Machine-learning estimates, not calculations

cubic LiZn(100)/orthorhombic BaCl2(100) interface
functional: surrogate r2SCAN+rVV10
remark: this method failed a lab check: work of separation
ideal work of separation: 0.46 J m-2

Pm-3m TmMg(110) on I4/mmm MoSi2(001)
functional: surrogate r2SCAN+rVV10
ideal work of separation: 3.45 J m-2

trigonal Ta2C(0001)/γ-Ni(111) interface
functional: surrogate r2SCAN+rVV10
ideal work of separation: 5.42 J m-2

Fm-3m NbC(100) on Fm-3m NaF(100)
functional: surrogate r2SCAN+rVV10
remark: this method failed a lab check: work of separation
ideal work of separation: 1.03 J m-2

Pm-3m BaMoO3(100) on I4/mcm W2B(211)
functional: surrogate r2SCAN+rVV10
ideal work of separation: 3.01 J m-2

CrB-type NiB(010)/marcasite-type OsSb2(101) interface
functional: surrogate r2SCAN+rVV10
remark: this method failed a lab check: work of separation
ideal work of separation: 2.34 J m-2

P-3m1 TiTe2(0001) on P63/mmc Ru(10-11)
functional: surrogate r2SCAN+rVV10
ideal work of separation: 1.93 J m-2

orthorhombic V2B3(111)/orthorhombic YSi(010) interface
functional: surrogate r2SCAN+rVV10
ideal work of separation: 2.4 J m-2

hexagonal Pt2Ge(10-10)/tetragonal TaMoN(001) interface
functional: surrogate r2SCAN+rVV10
ideal work of separation: 2.08 J m-2

Sc(0001)/ζ-Fe2N-structured Mo2C(101)
functional: surrogate r2SCAN+rVV10
remark: this method has passed no lab check, and failed one on pairs that react
ideal work of separation: 4.28 J m-2

rhombohedral CuGaO2(01-12)/tetragonal CdSnP2(100) interface
functional: surrogate r2SCAN+rVV10
ideal work of separation: 0.67 J m-2

tetragonal Ta2B(101)/3C-Ag(111) interface
functional: surrogate r2SCAN+rVV10
ideal work of separation: 2.73 J m-2